Estimates from a network trained on simulations for possibly hypothetical materials

[ML-r²SCAN+U shifted to the HSE06 gap] ordered Rb₀.₂₅Na₀.₇₅GaO₃ (P1̄): refractive index n (λ = 589 nm) = 1.65
[ML-r²SCAN shifted to the HSE06 gap] Cd₃Be₉Fr₈Te₄S₁₂ (P1): refractive index n (λ = 589 nm) = 2.27
[ML-r²SCAN shifted to the HSE06 gap+SOC] Tm₂Se₂O (R3m): refractive index n (λ = 589 nm) = 2.69
[ML-r²SCAN+rVV10 shifted to the HSE06 gap] VNa₂Cl₆ (P3̄): refractive index n (λ = 589 nm) = 2.20
[ML-r²SCAN+rVV10 shifted to the HSE06 gap] W₂TlRb₃S₈ (P3̄m1): refractive index n (λ = 589 nm) = 2.57
[ML-r²SCAN+rVV10 shifted to the HSE06 gap] ZnCaBaP₂ (P2₁/m): refractive index n (λ = 589 nm) = 3.45
[ML-r²SCAN+U shifted to the HSE06 gap] NiTi₉Mg₁₅O₃₁ (P4/mmm): refractive index n (λ = 589 nm) = 2.01
[ML-r²SCAN+rVV10 shifted to the HSE06 gap] C₁₆H₁₈Sr₃Sb₂O₁₈P₄ (P1̄): refractive index n (λ = 589 nm) = 1.79